Neural-network predictions for materials that may not exist.

| crystal | space group | system | functional | result |
|---|---|---|---|---|
| rhombohedral Te (tellurium) | R-3m | Ir at infinite dilution | ML-r2SCAN+rVV10 | solution energy relative to the elemental solute -0.27 eV |
| monoclinic BiAl5La7As5P5 | P2 | (100)-oriented surface | ML-r2SCAN+rVV10 | work function Φ 3.71 eV |